compound  symmetry  system  theory  ΔE_H (RPBE) [eV]
Ge2VN4  P63/mmc  (10-12) surface  ML-RPBE  -1.11